Approximate values from a learned model for materials that may not exist (not simulated directly):

The neutral oxygen vacancy in scandium oxide (R-3c, No. 167) (O-rich) was studied in ML-r²SCAN, where its formation energy equals 7.13 eV.
In6MgRu5 (Immm) was studied in ML-r²SCAN, where its Drude plasma energy ħΩ_p equals 2.92 eV.
Within ML-r²SCAN with HSE06 band edges, a scandium-on-zinc antisite in spinel ZnSc2O4 (in the growth that favours it most) (remark: further charges may be stable) is found to have a formation energy with the Fermi level at midgap of -0.48 eV.
Cd2VO3(PO4) (P21) was studied in ML-HSE06, where its estimated electronic band gap equals 4.59 eV.
Within ML-r²SCAN+rVV10 with HSE06 band edges, an Ag (100) contact to 1L Bi2Te3 (remark: this method failed a lab check) is found to have a Schottky barrier to the conduction band of -0.81 eV.
Within ML-r²SCAN, hafnium pyrovanadate (C2/c, No. 15) is found to have an estimated electronic band gap of 3.02 eV.
Ge30Sb12Se44Si6Te8 glass was studied in an ML model of a learned potential, where its ρ equals 4.67 g cm⁻³.
Within ML-r²SCAN+rVV10, a (11-1) slab of Rb2KUTe4 (P2/m, No. 10) (from the bulk band edges) is found to have a valence band maximum below the vacuum level of 4.16 eV.
Zr5MoC6 (Pm-3, No. 200) was studied in ML-r²SCAN, where its shear modulus equals 177 GPa.
SrPbAs2O6 (Pmc21) was studied in ML-HSE06, where its estimated electronic band gap equals 4.59 eV.
Within ML-r²SCAN+rVV10 with HSE06 band edges, VH2 (111) (Fm-3m) on AlF3 (10-14) (R-3c) (remark: this method failed a lab check) is found to have a Schottky barrier to the conduction band of 3.19 eV.
Within ML-r²SCAN+rVV10 with HSE06 band edges, the Mg2SiO4 (100) (Pnma)/MoO3 (100) (Pnma) heterojunction is found to have an Ev(film) - Ev(substrate) of 1.91 eV.
Within ML-r²SCAN+rVV10 with HSE06 band edges, CuTe (001) (Pmmn) on Ba2ZnAs2 (010) (Ibam) (remark: this method failed a lab check) is found to have a Schottky barrier to the conduction band of 1.01 eV.
Within ML-HSE06, an ytterbium substitutional on lithium in lithium orthoniobate (I-43m, No. 217) (remark: further charges may be stable) is found to have a (+1/0) level relative to the valence band maximum of 4.76 eV.
Within ML-r²SCAN, amorphous SiO2/HfO2 with a dipole layer of Tl oxide (3.6×10¹⁴ cations/cm²) (remark: a learned potential made the glass; this method failed a lab check; the HfO2 is largely crystalline) is found to have a threshold voltage shift of -1.157 V.
Within ML-r²SCAN+rVV10, a (010) slab of C12H16Cu2N8 (Fdd2, No. 43) is found to have a surface formation energy of 0.16 J m⁻².